Source of all values: a machine-learned model estimating the named method's output, not calculations or measurements. Some random noise has been added.

In the case of B occupying one Ge site placed at the Nb₃Au₂ (relaxed from COD 1510447)-on-Ge (111) interface (remark: an idealized interface), the minimum segregation energy (interface minus semiconductor interior, at the most favourable site) from ML-predicted r2SCAN meta-GGA is -0.42 eV.
Here the binding energy (positive if they attract) (between neutral defects) for a bromine substitutional on oxygen adjacent to a platinum substitutional on copper in cuprite (dicopper oxide) is given by ML-predicted HSE06 hybrid DFT as 0.6 eV.
The dopant segregation energy (best interface site relative to the semiconductor interior, negative if the interface is preferred) obtained with ML-predicted r2SCAN meta-GGA for Zn substituting for Si at an interface site in the Eu/Si (100) stack (remark: an idealized interface) is about -1.7 eV.
Within ML-predicted r2SCAN+rVV10, the relaxed film-substrate work of separation for Ru (0001) on RuO₂ (101) with Si at a coverage of 0.60 ML where the two meet (remark: this method has passed no lab check, and failed one on pairs that react) comes to about 3.4 J m-2.
Checked the ML-predicted r2SCAN+rVV10 relaxed separation work for Co (0001) in contact with TiC (110) across an interface containing 1.3e15 Al atoms per square centimetre (remark: this method has passed no lab check, and failed one on pairs that react) and got about 3.2 J m-2.
Question: For a layer of Ba (110) on a substrate of TaN-terminated Ta₂N (101̄1) with 6.3e14 C atoms per square centimetre sandwiched between them (remark: not checked against measurements), what is the relaxed separation energy per unit area in ML-predicted r2SCAN meta-GGA? Answer: about 1.61 J m-2.
The ML-predicted r2SCAN+rVV10 data give the interfacial work of separation (both surfaces relaxed, impurity retained by the one that binds it more strongly) for a layer of Pd (001) on a substrate of RuO₂ (101) with Al impurities at 6.2e14 cm⁻² sandwiched between them (remark: this method has passed no lab check, and failed one on pairs that react) as 2.7 J m-2.
For reference, the ML-predicted r2SCAN meta-GGA segregation energy (dopant energy at the best interface site minus that inside the semiconductor) for the N_i defect at the plane of contact between BaGe and Si (100) (remark: an idealized interface) is -2.8 eV.
In the ML-predicted HSE06 hybrid DFT description of a Si atom occupying an As lattice site complexed with a W atom occupying an Al lattice site (SiAs–WAl) in zinc-blende aluminium arsenide, the binding energy Eb (neutral pair from neutral constituents, positive if bound) is 0.8 eV.
For RuAl (110) deposited over a sheet density of 5.9e14 N atoms per cm² on TaB (111) (remark: not checked against measurements), the interfacial work of separation (both surfaces relaxed, impurity retained by the one that binds it more strongly) at the ML-predicted r2SCAN meta-GGA level of theory is 2.78 J m-2.
Within ML-predicted r2SCAN meta-GGA, the bulk-to-interface segregation energy for the Sn-on-Si substitution at the interface of Si (100) with an overlayer of a-Zr₀.₇La₀.₃O₁.₈₅ (remark: an idealized interface; a learned potential made the glass) comes to -0.32 eV.
What does ML-predicted HSE06 hybrid DFT give for the binding energy (positive if they attract) (between neutral defects) of the vacancy-C pair (V_{O}–C_{Zn}) in ZnO? 0.8 eV.
ML-predicted HSE06 hybrid DFT puts the E_bind (neutral pair from neutral constituents, positive means attraction) for a pair made of C substituting for Ga and an O self-interstitial in beta-gallium(III) oxide (C2/m, monoclinic) at 2.3 eV.
Our ML-predicted r2SCAN+rVV10 estimate of the relaxed interfacial work of separation for a layer of Sn (100) on a substrate of B-terminated ScB₂ (0001) with 1.25 ML of F sandwiched between them (remark: this method has passed no lab check, and failed one on pairs that react) is about 0.5 J m-2.
The value we adopt for the ML-predicted r2SCAN meta-GGA segregation energy (negative when the best interface site is more stable than a site inside the semiconductor) of interstitial B at the interface between a-Ho₂Si₂O₇ and Si (100) (remark: an idealized interface; a learned potential made the glass) is -5.1 eV.
Based on ML-predicted r2SCAN meta-GGA, the interface segregation energy for the Au interstitial at the VB (relaxed from COD 2107291)/Ge (100) interface (remark: an idealized interface) is estimated at -2.2 eV.
Question: For one Li atom in an interstitial position at the buried interface of YGe (CrB type)-covered Si (111) (remark: an idealized interface), what is the minimum segregation energy (interface minus semiconductor interior, at the most favourable site) in ML-predicted r2SCAN meta-GGA? Answer: about -0.3 eV.
For the energy of segregation (dopant at the optimal interface site minus dopant in the semiconductor) of a substitutional Sb atom at the boundary between SiGe (110) and a film of ScRh (remark: an idealized interface), ML-predicted r2SCAN meta-GGA yields -0.93 eV.
